Machine-learning estimates, not calculations

We ran ML-HSE on Cd_{Ga}–Ga_{N} in wurtzite gallium mononitride (P6_3mc, No. 186) and found that its pair binding energy (isolated defects minus complex) for (Cd_{Ga}-Ga_{N}) (q = 0) from Cd_{Ga} (q = -1) + Ga_{N} (q = +1) is 1.31 eV.